# ML estimates for real and hypothetical materials (not first-principles results)

β-Al₀.₅In₀.₂₅Ga₁.₂₅O₃/β-(Al₀.₆₂₅Ga₀.₃₇₅)₂O₃ heterostructure, strained to β-Al₀.₅In₀.₂₅Ga₁.₂₅O₃ (001)
functional: an ML model of a dielectric-dependent hybrid+SOC
remark: this method failed a lab check
conduction band step from the first layer to the second layer: 0.9 eV

B2 Mn1 W2(111) surface (space group No. 65)
functional: ML-r²SCAN
vacuum work function: 4.8 eV

Lu2Fe6Si18Ni3B6 (space group Amm2)
functional: ML-r²SCAN
intrinsic resistivity at 300 K: 62 micro-ohm cm

Cu₃Au(111) bonded to YF₃(010)
functional: ML-r2SCAN+rVV10
remark: this method failed a lab check
W_sep: 0.4 J/m²

BaCoP (space group Pnma), Co migration by the interstitial mechanism, path: the easiest
functional: ML-r2SCAN on a learned potential's paths
diffusion energy barrier: 1.0 eV

amorphous 74.2GeO₂–25.8In₂O₃ (mol%)
functional: ML-r²SCAN
remark: a learned potential made the glass
static relative permittivity ε_r: 11

amorphous Al58Ga35Bi7 oxide
functional: ML-r2SCAN+rVV10
remark: a learned potential made the glass
Young's modulus: 129 GPa

ordered Ga₀.₂₅Al₀.₇₅As (space group No. 215), C-for-As substitution (C_As)
functional: ML-r2SCAN with HSE06 band edges
remark: further charges may be stable
E(0/1-) - E_VBM: 0.1 eV